Learned estimates of DFT results (not first-principles results)

Calculations on MoFeLi2O4 (space group I-4m2) with ML-r²SCAN+U shifted to the HSE06 gap yield a refractive-index anisotropy at 589 nm of 0.50.
Calculations on VTlCs2S4 (space group Fddd) with ML-r²SCAN+rVV10 shifted to the HSE06 gap yield a refractive-index anisotropy at 589 nm of 0.217.
Calculations on Y2SeS2 (space group Immm) with ML-r²SCAN+rVV10 shifted to the HSE06 gap yield a refractive-index anisotropy at 589 nm of 0.168.
With ML-r²SCAN+rVV10 shifted to the HSE06 gap, we obtain for Sr5Ca5Te8O2 (space group Immm) a refractive-index anisotropy at 589 nm of 0.058.
Calculations on KRbPuUBiSe6 (space group C2/m) with ML-r²SCAN+rVV10 shifted to the HSE06 gap yield a refractive-index anisotropy at 589 nm of 0.47.
With ML-r²SCAN+rVV10 shifted to the HSE06 gap, we obtain for CH3Br3Ge (space group Pnma) a refractive-index anisotropy at 589 nm of 0.051.
With ML-r²SCAN shifted to the HSE06 gap, we obtain for Al3Sr8B7O25 (space group Cc) a refractive-index anisotropy at 589 nm of 0.050.
With ML-r²SCAN shifted to the HSE06 gap, we obtain for Sc2La2BaO7 (space group P42/mnm) a refractive-index anisotropy at 589 nm of 0.0163.